ML-PBEsol + SOC predicts that Bi₂Te in Cmcm, no. 63 has an electrical resistivity at 300 K of 38 micro-ohm cm. ML-r2SCAN+rVV10 with HSE06 band edges gives S on Sb's site in ScSbS3 in P21/m (remark: further charges may be stable) an acceptor level (0/1-) above Ev of 0.2 eV.